Estimates for ideal, clean interfaces

ML-r2SCAN+rVV10 predicts that tetragonal Ba4As2O(001) grown on tetragonal Sr2ZnN2(001) has a work of separation of 0.66 J/m².
ML-r2SCAN+rVV10 predicts that orthorhombic Fe3Al2Si4(010) grown on fluorite-type NiSi2(111) has a work of separation of 3.05 J/m².
ML-r2SCAN+rVV10 gives CsCl-type SmRh(110) grown on orthorhombic FeAl6(001) a work of separation of 3.02 J/m².
ML-r2SCAN+rVV10 predicts that bcc Li(100) grown on cubic NiAl(111) has a work of separation of 2.5 J/m².
ML-r2SCAN+rVV10 gives Chevrel-phase Mo3Te4(11-20) grown on monoclinic CoGe(110) a work of separation of 1.08 J/m².
ML-r2SCAN+rVV10 predicts that Sb(0001)/Mo2B(101) (remark: this method has passed no lab check, and failed one on pairs that react) has a work of separation of 2.33 J/m².
ML-r2SCAN+rVV10 predicts that cubic ZnS(100) grown on tetragonal Sr4P2O(001) has a work of separation of 1.39 J/m².
ML-r2SCAN+rVV10 predicts that tetragonal MoSi2(001) grown on rhombohedral IrF3(10-14) (remark: this method failed a lab check: work of separation) has a work of separation of 3.32 J/m².